Machine-learning estimates, not calculations

formula & functional & remark & result \\
\hline
V(110)–B-terminated ReB$_2$(0001) interface & ML-r2SCAN+rVV10 & this method has passed no lab check, and failed one on pairs that react & ideal work of separation (W$_{sep}$) 5.39 J m⁻² \\
Sc$_5$Ge$_3$(10-10) on Co$_2$FeAl(110) & ML-r2SCAN+rVV10 & - & separation work 3.55 J m⁻² \\
Im-3m Mo(110) on I-42d CuAlTe2(103) & ML-r2SCAN+rVV10 & this method failed a lab check: work of separation & separation work 2.39 J m⁻² \\
NbGa$_3$(101) on Pt$_5$Se$_4$(001) & ML-r2SCAN+rVV10 & - & separation work 1.85 J m⁻² \\
Cmcm SrSn(111) on Pnma SrGd2O4(100) & ML-r2SCAN+rVV10 & this method failed a lab check: work of separation & separation work 0.75 J m⁻² \\
Rb$_2$S$_3$(010) on tetragonal ZrO$_2$(100) & ML-r2SCAN+rVV10 & - & separation work 0.68 J m⁻² \\
Fm-3m Ir2P(110) on Cmcm La3TaO7(001) & ML-r2SCAN+rVV10 & this method failed a lab check: work of separation & separation work 1.73 J m⁻² \\
Sn(101) on Ba$_3$V$_2$O$_8$(0001) & ML-r2SCAN+rVV10 & this method failed a lab check: work of separation & separation work 0.39 J m⁻² \\
GaP(110) on TiO$_2$(101) [P4$_2$/mnm] & ML-r2SCAN+rVV10 & - & separation work 0.54 J m⁻² \\
Fm-3m Ir2P(111) on Fm-3m SrF2(111) & ML-r2SCAN+rVV10 & this method failed a lab check: work of separation & separation work 0.49 J m⁻² \\
Ni$_2$B(211) on Nb$_{21}$S$_8$(110) & ML-r2SCAN+rVV10 & - & separation work 4.43 J m⁻² \\
ThN(100) on CuS$_2$(100) & ML-r2SCAN+rVV10 & - & separation work 2.93 J m⁻² \\
TmIn$_3$(110) on FeRh(110) & ML-r2SCAN+rVV10 & - & separation work 2.6 J m⁻² \\
Pm-3m Ti3AlN(110) on Pm-3m PrMg(100) & ML-r2SCAN+rVV10 & - & separation work 2.82 J m⁻² \\
Os(10-11) on SrHg(111) & ML-r2SCAN+rVV10 & - & separation work 2.75 J m⁻² \\
Bi$_2$In$_4$S$_9$(100) on CsAgO(110) & ML-r2SCAN+rVV10 & - & separation work 0.38 J m⁻² \\